# Values estimated by a neural network for materials that may not exist (not calculations)

We ran an ML model of the study of adsorption in HSE06 (starting from r²SCAN's structures) on K₅HfICl (0001) [P-3m1] and found that its H adsorption energy (HSE06) is -0.4 eV.
When the (010) surface of Th3Se [Cmcm] is calculated with ML-RPBE, the DFT-RPBE adsorption energy E_ads of O is -2.8 eV.
When MoW₂C₃ (1 0 0) [Pma2] is calculated with an ML model of the study of adsorption in HSE06 (starting from r²SCAN+rVV10's structures), the S adsorption energy (HSE06) is -2.7 eV.
When MgCd₂As₂ (0 0 1) [Ibca] is calculated with ML-RPBE, the DFT-RPBE adsorption energy E_ads of Cl is -0.6 eV.
We ran ML-DFT-r2SCAN on ScNi₂Sb (0001) [P6₃/mmc] and found that its CO adsorption energy (r2SCAN) is -2.3 eV.
When Ca₃La₂Al₃Ni (1 1 0) [P4/mmm] is calculated with ML-RPBE, the ΔE_OH* (RPBE) is -1.9 eV.
We ran ML-BEEF-vdW, on RPBE's structures on La₄YTi₄N₁₀ (4 0 -1) [Cm] and found that its H adsorption energy (BEEF-vdW) is -0.7 eV.
When Mn₃Sn₂ (01-18) [R-3m] is calculated with an ML model of the study of adsorption in HSE06 (starting from r²SCAN's structures), the O adsorption energy (HSE06) is -1.0 eV.
We ran an ML model of the study of adsorption in HSE06+D4 (starting from r²SCAN's structures) on Sn₃Se₂S (01-14) [P-3m1] and found that its H adsorption energy (HSE06+D4) is 0.8 eV.
When antifluorite Mg₂Si (1 1 1) is calculated with an ML model of the study of adsorption in HSE06 (starting from r²SCAN's structures), the S adsorption energy (HSE06) is -0.7 eV.
When the (131) surface of Zr5N6 [C2/m] is calculated with an ML model of the study of adsorption in HSE06 (starting from r²SCAN's structures), the S adsorption energy (HSE06) is -1.1 eV.
We ran ML-RPBE on the (113) surface of Cs2BPdRh [P-4m2] and found that its DFT-RPBE adsorption energy E_ads of N is 0.4 eV.
When Mg₄Ta₂O₉ (0001) [P-3c1] is calculated with an ML model of the study of adsorption in HSE06 (starting from r²SCAN's structures), the H adsorption energy (HSE06) is 1.8 eV.
When CeNiBi₂ (1 0 1) [P4/nmm] is calculated with ML-RPBE, the DFT-RPBE adsorption energy E_ads of H is -0.3 eV.
We ran ML-DFT-r2SCAN on LaAuCd (11-21) [P-62m] and found that its r2SCAN-calculated oxygen adsorption energy ΔE_O is -2.4 eV.
We ran an ML model of the study of adsorption in HSE06+D4 (starting from r²SCAN+rVV10's structures) on SnY₂Te₄ (1 0 0) [I-42d] and found that its O adsorption energy (HSE06+D4) is 0.3 eV.
When the (111) surface of TiV2Ag [P4/mmm] is calculated with ML-RPBE, the DFT-RPBE adsorption energy E_ads of H is -0.9 eV.
When As₁₀S₃ (0001) [R-3m] is calculated with ML-DFT-r2SCAN, the r2SCAN-calculated carbon adsorption energy ΔE_C is 4.6 eV.
We ran an ML model of the study of adsorption in HSE06+D4 (starting from r²SCAN's structures) on the (001) surface of Pd2NAsS2 [P21] and found that its S adsorption energy (HSE06+D4) is 0.5 eV.
We ran ML-RPBE on VSi₂ (11-21) [P6₂22] and found that its DFT-RPBE adsorption energy E_ads of O is -1.2 eV.
We ran an ML model of the study of adsorption in HSE06 (starting from r²SCAN's structures) on FeAuAl₂ (0001) [R3m] and found that its S adsorption energy (HSE06) is -0.8 eV.
When the (111) surface of AmAs [Fm-3m] is calculated with ML-DFT-r2SCAN, the H₂O adsorption energy (r2SCAN) is -0.8 eV.
We ran ML-DFT-r2SCAN on La₂Nb₂Sn (2 0 1) [P4/mbm] and found that its r2SCAN-calculated sulfur adsorption energy ΔE_S is -3.6 eV.
We ran ML-RPBE on TcI₃ (1 1 -1) [C2/m] and found that its ΔE_H₂O* (RPBE) is -0.1 eV.
When the (0001) surface of Sc4N3Br [P63/mmc] is calculated with ML-DFT-r2SCAN, the H₂O adsorption energy (r2SCAN) is -1.2 eV.
We ran ML-DFT-r2SCAN on W₂Ge (0 0 1) [Fmmm] and found that its r2SCAN-calculated nitrogen adsorption energy ΔE_N is -1.5 eV.
We ran ML-RPBE on P₃Sb₂Se₂ (0001) [R-3m] and found that its DFT-RPBE adsorption energy E_ads of H is 0.3 eV.
We ran an ML model of the study of adsorption in HSE06 (starting from r²SCAN's structures) on Cr₂RhNi₂ (1 0 1) [I4/mmm] and found that its HSE06 adsorption energy of NH₃ is -1.1 eV.
We ran ML-DFT-r2SCAN on the (321) surface of La32N31Te [Pm-3m] and found that its r2SCAN-calculated hydrogen adsorption energy ΔE_H is -1.1 eV.
We ran ML-RPBE on Cu₆Si₅ (1 0 0) [P2₁/m] and found that its DFT-RPBE adsorption energy E_ads of H is -0.1 eV.
We ran ML-RPBE on Ti₉Ge₂N₈ (0001) [P-3m1] and found that its ΔE_CO* (RPBE) is -0.4 eV.
When Sc₂AuB₃ (10-12) [P-3m1] is calculated with ML-DFT-r2SCAN, the HCOO adsorption energy (r2SCAN) is -3.7 eV.